Approximate values from a learned model for possibly hypothetical materials

ML-r2SCAN+rVV10 with HSE06 band edges run on TiN (100)/Ta2O5 (110) contact (remark: this method failed a lab check) finished: hole barrier = 3.97 eV
ML-r2SCAN+rVV10 with HSE06 band edges run on Im-3m Na(110) on I4/mmm Sr2MgSb2(110) (remark: this method failed a lab check) finished: hole barrier = 0.73 eV